Surrogate-model predictions

the tetragonal TaRu(101)/orthorhombic Zr3AlN(021) interface was studied in ML-predicted r²SCAN+rVV10, where its ideal work of separation equals 4.2 J/m².
Within ML-predicted r²SCAN+rVV10, the cubic germanium telluride (110)/cubic hafnium oxide (110) interface is found to have an ideal work of separation of 0.8 J/m².